# ML estimates for possibly hypothetical materials

compound & space group & system & theory & result \\
\hline
Ba3SrU4N8O4 & C2/m & - & ML-r2SCAN & hole mass 1.93 m_e \\
TaVO3F4 & P3m1 & - & ML-r2SCAN & hole mass 4.4 m_e \\
SrZnAs2O7 & P21/c & - & ML-r2SCAN & hole mass 8.7 m_e \\
BaBr2·2H2O & C2/c & - & ML-r²SCAN+rVV10 & hole mass 2.23 m_e \\
InGa2AlO6 & P-1 & - & ML-r2SCAN & hole mass 3.6 m_e \\
SrScSiBO6 & P21/c & - & ML-r2SCAN & hole mass 6.0 m_e \\
Bi2AsIrS4 & Pa-3 & - & ML-r2SCAN & hole mass 0.60 m_e \\
GaSn2O3(BO3) & P21/c & - & ML-r²SCAN+rVV10 & hole mass 2.00 m_e \\
ZnAu2F12 & C2/c & - & ML-r2SCAN & hole mass 8.2 m_e \\
HfTh2Te6P4S5 & P-3 & - & ML-HSE06 with spin-orbit coupling where it matters, averaged at 300 K, over all directions & mean hole mass in HSE06 0.98 mₑ \\
Mg3Sn3GeO11 & P-4 & - & ML-r2SCAN & hole mass 5.5 m_e \\
SrCa2Ag4Sn3F16 & Pnn2 & carriers: holes & ML-HSE06 with spin-orbit coupling where it matters, averaged at 300 K, over all directions & mean hole mass in HSE06 2.82 mₑ \\
Li2Zn(HF2)F4 & C2/m & - & ML-r2SCAN & hole mass 6.3 m_e \\
AgMgInTe3 & Cm & - & ML-r²SCAN+rVV10 & hole mass 0.54 m_e \\
trirutile Ta2CrO6 & P42/mnm & - & ML-r²SCAN+rVV10, averaged at 300 K & mean hole mass 2.88 mₑ \\
C14H14F2N2NiO10Se2 & P-1 & - & ML-r²SCAN+rVV10 & hole mass 11.5 m_e \\
Li2GeI4 & R-3m & - & ML-r²SCAN+rVV10 & hole mass 1.21 m_e \\
ZnIn3AsSe4 & P2/m & - & ML-r²SCAN+rVV10 & hole mass 0.70 m_e \\
VSi6O12 & P-1 & - & ML-r²SCAN+U & hole mass 28.9 m_e \\
Ba7GeN6 & Pbcn & - & ML-r2SCAN & hole mass 3.7 m_e \\
RuTaO4 & I41md & - & ML-r2SCAN & hole mass 2.07 m_e \\
Li2Cr2O7·2H2O & Cc & - & ML-r2SCAN & hole mass 14.7 m_e \\
Sr4N2IBr & R-3m & - & ML-r²SCAN+rVV10 & hole mass 12.8 m_e \\
O26F20N2 & C2 & - & ML-r²SCAN+rVV10 & hole mass 16.6 m_e \\